Calculated results with some random noise added

Task: estimate the approximate r2SCAN result for vacancy-mediated S diffusion in HfO2 (Pca21) (polar orthorhombic, on O's site, paired with a vacancy of O, charge 0) (remark: At the highest saddle the closed shell isn't the lowest electronic state).
Answer: energy barrier for diffusion (excluding formation) (along [1 0 0]) 2.73 eV

Task: estimate the approximate HSE06 result for Zn on the Ga site next to a Ga_i interstitial in β-Ga2O3 (C2/m).
Answer: binding energy evaluated at mid-gap 2.14 eV